Estimated by a model fitted to DFT

monoclinic HfO2 in P21/c, vacancy of O next to interstitial Na by ML-predicted hybrid DFT (HSE06) (remark: shallow levels aren't counted) => charge-state transition level (3+/+) referenced to the VBM 3.44 eV
rhombohedral perovskite lanthanum aluminium oxide, pair made of a Ca atom occupying a La lattice site and an Y atom occupying an Al lattice site by surrogate hybrid DFT (HSE06) => association energy (energy released on pairing) for (Ca_{La}-Y_{Al})^0 formed from Ca_{La}^- + Y_{Al}^+ 0.46 eV
alpha-quartz silicon(IV) oxide, pair made of a Hf atom occupying a Si lattice site and a Li atom occupying a Si lattice site by ML-estimated hybrid DFT (HSE06) (remark: shallow levels aren't counted) => charge-state transition level (0/−) referenced to the VBM 2.1 eV
zinc-blende ZnSe in F-43m, No. 216, pair made of a Ga atom occupying a Zn lattice site and a N interstitial by ML-hybrid DFT (HSE06) => association energy (energy released on pairing) for (Ga_{Zn}-N_{i})^2+ formed from Ga_{Zn}^+ + N_{i}^+ -0.18 eV
4H-carborundum in P6_3mc, No. 186, diffusion of Si-site Ru via Si vacancies, q=-2 by surrogate hybrid DFT (HSE06) => migration barrier 3.66 eV
theta-aluminum(III) oxide, pair made of a C atom occupying an O lattice site and a Cl interstitial by ML-estimated hybrid DFT (HSE06) => association energy (energy released on pairing) for neutral pair from neutral constituents 1.73 eV
cubic MgO (magnesium monoxide) in Fm-3m, No. 225, pair made of a N atom occupying an O lattice site and a vanadium interstitial by surrogate hybrid DFT (HSE06) => association energy (energy released on pairing) for (N_{O}-vanadium_{i})^+ formed from N_{O}^- + vanadium_{i}^2+ 1.84 eV
bixbyite In2O3 in Ia-3, S on O's site next to Ti on In's site by ML-estimated hybrid DFT (HSE06) => association energy (energy released on pairing) for (S_{O}-Ti_{In})^+ formed from S_{O}^0 + Ti_{In}^+ 0.05 eV
ZB indium monophosphide, pair made of a B atom occupying an In lattice site and a C atom occupying a P lattice site by surrogate hybrid DFT (HSE06) (remark: shallow levels aren't counted) => charge-state transition level (2+/−) referenced to the VBM 0.04 eV
h-boron nitride in P6_3/mmc, No. 194, pair made of a Hf atom occupying a B lattice site and N on the B site by ML-predicted hybrid DFT (HSE06) => association energy (energy released on pairing) for p-type limit, EF = Ev -0.28 eV
monoclinic HfZrO4 (hafnium zirconate) in Pc, No. 7, pair made of an In atom occupying a Zr lattice site and a Mn atom occupying a Hf lattice site, an ordered alloy by estimated hybrid DFT (HSE06) => association energy (energy released on pairing) for neutral pair from neutral constituents 0.64 eV
wurtzite aluminium nitride in P6_3mc, No. 186, pair made of a Be atom occupying an Al lattice site and a Li interstitial by ML-hybrid DFT (HSE06) => association energy (energy released on pairing) for neutral pair from neutral constituents 5.78 eV
monoclinic ZrO2 in P21/c, Te on O's site next to W on Zr's site by ML-predicted hybrid DFT (HSE06) => association energy (energy released on pairing) for (Te_{O}-W_{Zr})^0 formed from Te_{O}^0 + W_{Zr}^0 0.7 eV
orthorhombic Si2N2O (disilicon dinitride oxide) in Cmc2_1, No. 36, pair made of an As atom occupying an O lattice site and a Nb atom occupying a Si lattice site by ML-estimated hybrid DFT (HSE06) => association energy (energy released on pairing) for (As_{O}-Nb_{Si})^- formed from As_{O}^- + Nb_{Si}^0 0.66 eV
zinc-blende SiGe, pair made of a Li interstitial and a Li interstitial, an ordered alloy by estimated hybrid DFT (HSE06) (remark: shallow levels aren't counted) => charge-state transition level (2+/0) referenced to the VBM 0.93 eV
zinc-blende gallium monoarsenide in F-43m, No. 216, pair made of an As vacancy defect and a Na interstitial by ML-estimated hybrid DFT (HSE06) => association energy (energy released on pairing) for (Vac_{As}-Na_{i})^2+ formed from Vac_{As}^+ + Na_{i}^+ 0.27 eV
cubic zinc monosulfide, pair made of an Ag atom occupying a Zn lattice site and a Se atom occupying a S lattice site by estimated hybrid DFT (HSE06) (remark: shallow levels aren't counted) => charge-state transition level (+/0) referenced to the VBM 0.25 eV
diamond cubic Si in Fd-3m, Sc on Si's site next to interstitial Fe by surrogate hybrid DFT (HSE06) => association energy (energy released on pairing) for n-type limit, EF = Ec 0.46 eV
ZrSiO4 in I41/amd, Y on Si's site next to interstitial H by ML-hybrid DFT (HSE06) (remark: shallow levels aren't counted) => charge-state transition level (0/2−) referenced to the VBM 5.14 eV
β-gallium sesquioxide, pair made of a Ba atom occupying a Ga lattice site and a Li interstitial by surrogate hybrid DFT (HSE06) (remark: shallow levels aren't counted) => charge-state transition level (+/0) referenced to the VBM 0.95 eV
diamond-cubic Ge in Fd-3m, B on Ge's site next to interstitial F by ML-estimated hybrid DFT (HSE06) (remark: shallow levels aren't counted) => charge-state transition level (0/2−) referenced to the VBM 0.58 eV
Cu2O in Pn-3m, C on O's site next to In on Cu's site by surrogate hybrid DFT (HSE06) (remark: shallow levels aren't counted) => charge-state transition level (+/0) referenced to the VBM 0.17 eV
hexagonal gallium mononitride, pair made of a Mo atom occupying a Ga lattice site and a Si atom occupying a Ga lattice site by surrogate hybrid DFT (HSE06) => association energy (energy released on pairing) for EF = Ev + Eg/2 -0.36 eV
α-quartz germanium(IV) oxide in P3_121, No. 152, pair made of a S atom occupying an O lattice site and a Cu interstitial by ML-predicted hybrid DFT (HSE06) => association energy (energy released on pairing) for (S_{O}-Cu_{i})^2+ formed from S_{O}^+ + Cu_{i}^+ 0.03 eV
zinc-blende gallium monophosphide, pair made of a Si atom occupying a Ga lattice site and a Mn interstitial by surrogate hybrid DFT (HSE06) (remark: shallow levels aren't counted) => charge-state transition level (+/0) referenced to the VBM 1.8 eV
bulk 2H-tungsten(IV) sulfide in P6_3/mmc, No. 194, As interstitial migration, q=-1 by estimated hybrid DFT (HSE06) => migration barrier 0.9 eV
cubic boron monoarsenide, pair made of a Si atom occupying an As lattice site and a Ta atom occupying a B lattice site by ML-predicted hybrid DFT (HSE06) => association energy (energy released on pairing) for EF = Ev + Eg/2 1.01 eV
β-Si3N4 in P63/m, C on N's site next to Ga on Si's site by ML-estimated hybrid DFT (HSE06) => association energy (energy released on pairing) for n-type limit, EF = Ec -1.05 eV
2H-tungsten(IV) selenide, pair made of a P atom occupying a W lattice site and a H interstitial by estimated hybrid DFT (HSE06) => association energy (energy released on pairing) for (P_{W}-H_{i})^0 formed from P_{W}^- + H_{i}^+ 1.06 eV
2H-moly disulfide, pair made of a Na atom occupying a Mo lattice site and a Te atom occupying a S lattice site by ML-hybrid DFT (HSE06) (remark: shallow levels aren't counted) => charge-state transition level (2−/3−) referenced to the VBM 1.17 eV
C in Fd-3m, Be on C's site next to interstitial K by ML-predicted hybrid DFT (HSE06) (remark: shallow levels aren't counted) => charge-state transition level (+/0) referenced to the VBM 0.87 eV
cubic CaF2 (calcium difluoride) in Fm-3m, No. 225, pair made of a Be atom occupying a Ca lattice site and a Ge atom occupying a Ca lattice site by ML-predicted hybrid DFT (HSE06) (remark: shallow levels aren't counted) => charge-state transition level (3+/2+) referenced to the VBM 0.6 eV